The following values are all machine-learning estimates of the named functional's results, rather than calculations or measurements. Some random noise has been added.

For the defect-defect binding energy of a defect pair in fluorite CeO2 with the Si_Ce substitutional defect next to a vacancy left by a missing Ce atom (remark: all defects neutral), estimated HSE06 yields about 2.2 eV.
The value we adopt for the estimated HSE06 pair dissociation energy (energy needed to split the neutral pair into isolated neutral defects) of a pair of adjacent defects in InGaAs2 comprising S occupying one As site and the Br-on-As substitution is 0.18 eV.
The value we adopt for the estimated HSE06 defect-pair binding energy (all species neutral, positive for attraction) of an empty Ga lattice site paired with Bi at a site normally held by Sb at nearest-neighbour distance in GaSb is 0.3 eV.
As for orthorhombic Si2N2O containing the Cl_i defect and one Hf atom in place of a host Si atom as nearest neighbours, the neutral-pair binding energy (positive when the pair is more stable than its separate neutral parts) with estimated HSE06 comes out at about 1.4 eV.
Note on bulk 2H-WS2 containing the Hf_W substitutional defect and a single Fe atom replacing W as nearest neighbours: neutral binding energy (referenced to the two isolated neutral defects, positive if pairing is favoured) with estimated HSE06 is 0.9 eV.
For reference, the estimated HSE06 binding energy (cost of moving the two defects far apart, all species neutral) for a single Nb interstitial in the first coordination shell of the Zr_Ga substitutional defect in zinc-blende GaAs is about 1.3 eV.
Based on estimated HSE06, the pair binding energy (energy of the isolated neutral defects minus that of the neutral pair) for interstitial B immediately neighbouring Y on the Al sublattice in α-Al2O3 is estimated at 1.3 eV.
Estimated HSE06 pair binding energy (neutral charge states, negative if unbound) for the nearest-neighbour configuration of a single F atom replacing O and one Nb atom in an interstitial position in β-Ga2O3: about -1.0 eV.
Within the estimated HSE06 approximation, the defect-pair binding energy for substitutional Br on the As site with Zn substituting for Al as its nearest neighbour in zinc-blende AlAs (remark: all defects neutral) takes the value 2.35 eV.
The estimated HSE06 prediction for the defect-pair binding energy of GeO2 (P42/mnm) with one Bi atom in place of a host O atom sitting right next to interstitial Pd (remark: all defects neutral) is about 3.42 eV.
Q: What is the estimated HSE06 defect-pair binding energy for S occupying one O site as a nearest neighbour of a single Ta atom replacing Sc in Sc2O3 (Ia-3) (remark: all defects neutral)? A: 0.1 eV.
This section concerns the 1NN complex of W at an interstitial site with Re at a site normally held by Ga in zinc-blende GaSb, whose binding energy (drop in energy from two distant neutral defects to one neutral pair) in estimated HSE06 is 2.2 eV.
Based on estimated HSE06, the pair binding energy (neutral charge states, negative if unbound) for a complex of an interstitial Cl atom and Sc at a site normally held by Sn at nearest-neighbour separation in SnO2 (P42/mnm) is estimated at 1.48 eV.
In estimated HSE06, the binding energy (cost of moving the two defects far apart, all species neutral) associated with a complex of C at a site normally held by O and the C_Hf substitutional defect at nearest-neighbour separation in HfZrO4 (Pc) is 1.7 eV.
For the association energy (energy released on pairing, with all species neutral) for an interstitial Cl atom and a single B interstitial on neighbouring sites in In0.5Ga0.5As, with In and Ga in alternate (001) planes (the real alloy is mostly random), the estimated HSE06 value is 1.4 eV.
Density functional theory with estimated HSE06 puts the pairing energy (isolated neutral defects minus neutral pair, positive if bound) for a defect pair in ZrSiO4 with Bi substituting for O next to the Te-on-O substitution at 1.9 eV.
For SnO2 containing Cl on the O sublattice and an extra C atom between lattice sites as nearest neighbours, the neutral complex binding energy at the estimated HSE06 level of theory is about 1.0 eV.
